Machine-learning estimates, not calculations

Task: estimate the estimated r2SCAN+rVV10 result for P63/mmc Os(10-10) on Pm-3m CsAu(100) (remark: this method failed a lab check: work of separation).
Answer: work of separation (WoS) 1.56 J/m2

Task: estimate the estimated r2SCAN+rVV10 result for the Ca (110)/FeRh (100) interface.
Answer: work of separation (WoS) 2.85 J/m2

Q: What does estimated r2SCAN+rVV10 give for the Ta2C (01-11)/LaRh (111) interface?
A: The work of separation (WoS) is 2.95 J/m2.

Task: estimate the estimated r2SCAN+rVV10 result for Pm-3m HoRh(100) on Fm-3m Rb2O(100) (remark: this method failed a lab check: work of separation).
Answer: work of separation (WoS) 0.84 J/m2

Task: estimate the estimated r2SCAN+rVV10 result for the interface between NiAl (110) and polar orthorhombic hafnia-type ZrO2 (210) (remark: this method failed a lab check: a work of adhesion's change between two substrates).
Answer: interfacial cleavage energy 1.09 J/m2

Task: estimate the estimated r2SCAN+rVV10 result for the NbGa3 (001)/Ti3O (0001) interface.
Answer: work of separation (WoS) 4.12 J/m2

Task: estimate the estimated r2SCAN+rVV10 result for the YMg (110)/LaS (100) interface.
Answer: work of separation (WoS) 1.12 J/m2

Q: What does estimated r2SCAN+rVV10 give for the Rh (111)/Pd13Te3 (111) interface?
A: The work of separation (WoS) is 3.22 J/m2.